Surrogate-model predictions

Within ML-HSE, V_Ga–Lu_Ga in monoclinic Ga2O3 is found to have a pairing energy (Lu_Ga⁰ + V_Ga³⁻ ⇌ (Lu_Ga-V_Ga)³⁻, > 0 is attractive) of 0.38 eV. F_S–Ag_Zn in cubic ZnS was studied in ML-HSE (remark: shallow levels aren't counted), where its charge-state transition level (0/2-) referenced to the VBM equals 3.13 eV. Sr_Hf–Li_Hf in baddeleyite-type HfO2 was studied in ML-predicted HSE, where its pairing energy (Fermi level at the conduction band minimum, > 0 is attractive) equals -0.89 eV. Cr_i–Ca_Cd in CdTe was studied in ML-predicted HSE (remark: shallow levels aren't counted), where its charge-state transition level (2+/1+) referenced to the VBM equals 0.37 eV.